| Compound | Space group | Case | Theory | Ionization potential [eV] |
|---|---|---|---|---|
| W3Se5S5 | P21 | (011) surface | ML-r2SCAN+rVV10 | 5.30 |
| (010) LaY3Te6 surface | Pnnm | - | ML-r2SCAN | 5.03 |